{"compound": "intermetallic Zn2AuBi", "space_group": "P4/mmm, #123", "method": "ML-r2SCAN", "daylight through a 10 nm film [%]": 17.8}
{"compound": "C16H16SO2Ru", "space_group": "P-42m, #111", "method": "ML-r2SCAN+rVV10 shifted to the HSE06 gap", "refractive index at 589 nm": 1.90}